MgZnGe$_{2}$As$_{4}$ (I$\bar{4}$, #82), Sn$_{\mathrm{As}}$
functional: ML-DD-RSH-CAM
remark: further charges may be stable
transition level above valence band (0/-1): 0.7 eV

ZrTe$_{2}$/ML BiOBr
functional: ML-r2SCAN+rVV10 with HSE06 band edges
remark: this method failed a lab check
electron barrier: 0.1 eV

Ca2Ga4Ni3Pt4Au3 (P1)
functional: ML-DFT (r2SCAN)
plasma frequency: 3.5 eV

AlF$_{3}$ (01$\bar{1}$2)/BeS (110)
functional: ML-r2SCAN+rVV10 with HSE06 band edges
valence offset (film less substrate): -5.6 eV

P63/mmc Ru(10-11) on Fm-3m K2Se(111)
functional: ML-r2SCAN+rVV10 with HSE06 band edges
remark: this method failed a lab check
electron barrier: 0.1 eV

(001)-oriented intermetallic TaPdMn$_{2}$ surface (Pmmn, #59)
functional: an ML model of the study of adsorption in HSE06 (starting from r2SCAN's structures)
adsorption energy of F by HSE06: -1.3 eV

film of Ag (111) on SiO$_{2}$ (101) (α-cristobalite type)
functional: ML-r2SCAN+rVV10
remark: this method failed a lab check
work of separation: 0.3 J/m²

Ti$_{2}$RuIr$_{2}$GeSi (P312, #149)
functional: ML-HSEsol
static permittivity: 42

Y21Zn2Pt8Rh19 (P63mc), neutral Y vacancy, Y-rich
functional: ML-DFT (r2SCAN)
defect formation energy: 3.3 eV

glassy Ge$_{27}$Si$_{17}$Te$_{56}$
functional: an ML model of a learned potential
density: 4.8 g/cm³

(001)-oriented intermetallic La$_{3}$Ir$_{2}$Cu$_{4}$ surface (C2/m, #12)
functional: an ML model of the study of adsorption in HSE06 (starting from r2SCAN+rVV10's structures)
adsorption energy of S by HSE06: -2.7 eV

glassy Si$_{0.53}$B$_{0.33}$Hf$_{0.14}$O$_{1.835}$
functional: ML-r2SCAN+rVV10
remark: a learned potential made the glass
density: 3.0 g/cm³

crystalline Si$_{3}$TiN$_{4}$ on an amorphous HfO$_{2}$ substrate, with 4.5 O/nm² at the interface
functional: ML-DFT (r2SCAN)
remark: a learned potential made the glass
unrelaxed work of separation: 4.7 J/m²

BaZnF$_{4}$ (barium zinc fluoride) (Cmc2$_{1}$, #36), neutral Va$_{\mathrm{Zn}}$, zinc-rich environment
functional: ML-DFT (r2SCAN)
defect formation energy: 7.7 eV

Sr$_{6}$Zn$_{3}$As$_{4}$N$_{2}$ (P3m1, #156)
functional: ML-DFT (r2SCAN)
shear modulus: 35 GPa

glassy Si$_{0.94}$Nb$_{0.06}$O$_{2.03}$
functional: ML-r2SCAN with HSE06's shift
remark: a learned potential made the glass; this method failed a lab check
estimated Tauc gap: 5.5 eV

Zr$_{2}$CoSb$_{2}$ (zirconium cobalt antimonide) (P6$_{3}$mc, #186)
functional: ML-DFT (r2SCAN)
plasma frequency: 2.0 eV

film of La (111) on monoclinic tungsten trioxide-type WO$_{3}$ (010)
functional: ML-r2SCAN+rVV10
remark: this method failed a lab check
work of separation: 3.5 J/m²

Sc$_{3}$Ta$_{2}$Mn$_{4}$Ge$_{2}$Se$_{16}$ (Pmm2, #25)
functional: ML-r2SCAN+rVV10
plasma frequency: 1.1 eV

glassy Ge$_{31}$S$_{69}$
functional: an ML model of a learned potential
density: 2.3 g/cm³

MgIn$_{2}$Te$_{4}$ (magnesium indium telluride) (Pmm2, #25), temperature: 300
functional: ML-r2SCAN+rVV10
mean lattice thermal conductivity with one isotope of each element at 300 K by the Boltzmann equation in r2SCAN: 3 W/(m K)

Cu (110)/CaSnF$_{6}$ (01$\bar{1}$2) Schottky contact
functional: ML-r2SCAN+rVV10 with HSE06 band edges
remark: this method failed a lab check
electron barrier: 0.9 eV

Ga$_{0.5625}$In$_{0.4375}$P/Al$_{0.6875}$Ga$_{0.3125}$As$_{0.75}$Sb$_{0.25}$ heterostructure, strained to GaAs (001)
functional: ML-HSE06 + spin-orbit coupling
remark: this method failed a lab check
hole barrier from the first layer into the second: -0.6 eV

MnAl2Se3S (P1)
functional: ML-DFT-PBEsol
shear modulus: 21 GPa